Sc8Ta7Cu16SbO48 (space group P21/m) was studied in ML-hybrid DFT (HSE06), where its estimated band gap equals 3.41 eV.

Within ML-DFT (r2SCAN), amorphous Sn–Te (16 at.% Sn and 84 at.% Te) (remark: a learned potential made the glass) is found to have a static dielectric constant of 41.8.

Within ML-DFT (r2SCAN), ZrWAg6 (space group P4/mmm) is found to have a shear modulus of 38.0 GPa.

Within ML-DFT (r2SCAN), KCr(SeO4)2 (space group C2/m) (absolute temperature 300 K) is found to have an isotopically pure lattice thermal conductivity of 1.49 W/(m K).

Within ML-r2SCAN+D3, amorphous Ga–Si–Te–Se (7 at.% Ga, 15 at.% Si, 19 at.% Te and 59 at.% Se) (remark: a learned potential made the glass) is found to have an estimated gap without tail states of 1.41 eV.

Within ML-r2SCAN+U, Ca24Pt5WO36 (space group P-3) is found to have a shear modulus of 57 GPa.

V4WBi (space group Pmm2) was studied in ML-DFT (r2SCAN), where its estimated band gap equals 0.00 eV.

KCrP2Se5S2 (space group C2) was studied in ML-hybrid DFT (HSE06), where its estimated band gap equals 2.50 eV.

a Ru(0001)/BeO(11−20) (wurtzite type) stack was studied in ML-r2SCAN+rVV10 with HSE06 band edges, where its electron barrier equals 5.32 eV.

Within ML-r2SCAN and r2SCAN+rVV10, SrV4S8 (space group R3m) is found to have an electronic permittivity of 10.6.

Within ML-DFT (r2SCAN), a Sc4PdGa3(120) slab (space group Pmm2) is found to have a surface energy of 1.31 J/m2.

Within ML-r2SCAN, quasi-harmonic to first order, V12GaGe2Ir (space group Pm-3) is found to have a mean linear thermal expansion at 300 K by r2SCAN of 7.6 10⁻⁶/K.

Within ML-r2SCAN on a learned potential's paths, N migration by the interstitial mechanism in La6ThZr7N14 (space group R-3) (path: the easiest) is found to have a migration barrier of 1.29 eV.

Within ML-DFT (r2SCAN), a neutral Ba-site vacancy in BaNiCuAl5 (space group Imm2) (Ba-rich chemical potentials) is found to have a formation energy of 3.34 eV.

BaCuSe3 (space group P21) was studied in ML-r2SCAN+rVV10, where its bulk modulus equals 38.7 GPa.

Within ML-r2SCAN+rVV10, a LiEr3In4(114) slab (space group P4/mmm) is found to have a work function of 3.80 eV.

Within ML-DFT (r2SCAN), Cu and Ga on each other's sites in CuGa2 (space group P4/mmm) (charge: 0) is found to have an energy to exchange two nearby atoms of 0.97 eV.

Li2TiF6 (space group R-3) was studied in ML-r2SCAN+rVV10, where its hole mass equals 9.1 m_e.

In3AsS3 (space group Cm) was studied in ML-r2SCAN+rVV10, where its static dielectric constant equals 12.6.

CaGd4O7 (space group P-1) was studied in ML-DFT (r2SCAN), where its bulk modulus equals 125 GPa.

the GaSb/InxGa1−xAs (x = 0.4375) heterojunction on a (001) GaAs substrate was studied in ML-HSE06 + spin-orbit coupling (remark: this method failed a lab check), where its hole barrier from the first layer into the second equals 0.98 eV.

Within ML-hybrid DFT (HSE06), the (11-1) surface of CrMoCl5 (space group C2/c) (from the bulk band edges) is found to have an ionization energy of 6.83 eV.

Within ML-hybrid DFT (HSE06), amorphous Si–Te–Se (6 at.% Si, 74 at.% Te and 20 at.% Se) (remark: a learned potential made the glass) is found to have an estimated gap without tail states of 1.30 eV.

Within ML-DFT (r2SCAN), Pa8RuN4 (space group C2/m) is found to have a phonon-limited resistivity at 300 K of 103 μΩ cm.